RuGa deposited on GaAs(110)
functional: ML-r2SCAN with HSE06 band edges
remark: this method failed a lab check
n-type Schottky barrier: 0.7 eV